Q: What does ML-r2SCAN give for amorphous Cu73Al11Ta8N8 (remark: a learned potential made the glass; the modulus is about 15% above a fully relaxed glass's)?
A: The modulus of elasticity is 99 GPa.

Q: What does ML-r2SCAN+rVV10 give for amorphous Si0.83Mg0.17O0.646N0.789 (remark: a learned potential made the glass)?
A: The modulus of elasticity is 167 GPa.

Task: estimate the ML-r2SCAN+rVV10 result for amorphous Y25Si6C46N23 (2.542 g/cc) (remark: a learned potential made the glass).
Answer: modulus of elasticity 174 GPa

Q: What does ML-r2SCAN+rVV10 give for amorphous (HfO2)0.492(GeO2)0.257(Al2O3)0.117(ZrO2)0.134 (remark: a learned potential made the glass)?
A: The modulus of elasticity is 129 GPa.

Q: What does ML-r2SCAN+rVV10 give for amorphous Ti69In24Se7 (remark: a learned potential made the glass)?
A: The modulus of elasticity is 89 GPa.

Q: What does ML-r2SCAN+rVV10 give for amorphous (SiO2)0.639(Bi2O3)0.143(Na2O)0.136(B2O3)0.082 (remark: a learned potential made the glass)?
A: The modulus of elasticity is 48.1 GPa.

Q: What does ML-r2SCAN+rVV10 give for amorphous (SnO2)0.83(SiO2)0.17 (remark: a learned potential made the glass)?
A: The modulus of elasticity is 111 GPa.

Task: estimate the ML-r2SCAN+rVV10 result for amorphous (HfO2)0.768(MgO)0.222(Sc2O3)0.01 (remark: a learned potential made the glass).
Answer: modulus of elasticity 147 GPa

Q: What does ML-r2SCAN+rVV10 give for amorphous Zn90Zr10 oxide (remark: a learned potential made the glass)?
A: The modulus of elasticity is 93 GPa.

Q: What does ML-r2SCAN+rVV10 give for amorphous (Y2O3)0.333(Nb2O5)0.254(MgO)0.206(GeO2)0.206 (remark: a learned potential made the glass)?
A: The modulus of elasticity is 102 GPa.

Q: What does ML-r2SCAN+rVV10 give for amorphous (Ta2O5)0.673(Al2O3)0.196(HfO2)0.131 (remark: a learned potential made the glass)?
A: The modulus of elasticity is 98 GPa.

Task: estimate the ML-r2SCAN+rVV10 result for amorphous Si0.62Al0.18Y0.12W0.08O0.772N0.772 (remark: a learned potential made the glass).
Answer: modulus of elasticity 153 GPa

Q: What does ML-r2SCAN+rVV10 give for amorphous Nb38Y32Mg30 oxynitride with 45% N (remark: a learned potential made the glass)?
A: The modulus of elasticity is 119 GPa.

Q: What does ML-r2SCAN+rVV10 give for amorphous C68H32 at 2.653 g/cm³ (remark: a learned potential made the glass)?
A: The modulus of elasticity is 488 GPa.

Q: What does ML-r2SCAN+rVV10 give for amorphous (Y2O3)0.55(Ta2O5)0.29(La2O3)0.16 (remark: a learned potential made the glass)?
A: The modulus of elasticity is 104 GPa.

Q: What does ML-r2SCAN+rVV10 give for amorphous As8Te81S11 (remark: a learned potential made the glass)?
A: The modulus of elasticity is 18.7 GPa.